Q: What does ML-r2SCAN meta-GGA give for monoclinic Ag12Br3Cl21Y4 (Pc)?
A: The static permittivity is 9.8.

Task: estimate the ML-r2SCAN meta-GGA result for orthorhombic tantalum oxide Ta2O5 (Imma).
Answer: static permittivity 31.8